Calculated results with some random noise added

Formula; Space group; System; Theory; Remark; Result
wurtzite GaN; -; Fe_Ga-V_Ga pair; approximate HSE06; -; charge-conserving binding energy for Fe_Ga(0) + v_Ga(-2) → Fe_Ga–v_Ga(-2) 0.35 eV
zinc-blende GaAs; -; Si on Ga's site next to a vacancy of Ga; approximate HSE06; v_Ga can rearrange into a lower defect; binding energy (attraction positive) for Si_Ga(+1) + v_Ga(-2) → Si_Ga–v_Ga(-1) 0.9 eV
wurtzite AlN; P63mc; nitrogen interstitial beside a germanium atom occupying an aluminum site; approximate HSE06; -; stabilization energy of the pair in Ge_Al(+1) + N_i(-1) → Ge_Al–N_i(0) 0.28 eV
HfZrO4; Pc; F on O's site next to interstitial O, an ordered alloy; approximate HSE06; the host may rearrange around F_O–O_i(-3); complex binding energy, F_O(-1) + O_i(-2) → F_O–O_i(-3) 0.91 eV
monoclinic HfO2; -; interstitial H immediately neighbouring the Ba-on-Hf substitution; approximate HSE06; -; complex binding energy for total charge -3 0.57 eV
α-quartz GeO2; P3121; first-neighbour pair formed by the Hf_Ge substitutional defect and the Ge vacancy; approximate HSE06; v_Ge can rearrange into a lower defect; binding energy of the neutral pair 2.5 eV
α-quartz SiO2; P3221; Ge substituting for Si adjacent to a single B atom replacing Si; approximate HSE06; -; charge-conserving binding energy for B_Si(-1) + Ge_Si(0) → B_Si–Ge_Si(-1) -0.28 eV
C-type Sc2O3; -; Si on Sc's site next to interstitial H; approximate HSE06; -; pair binding energy at total charge +2 0.24 eV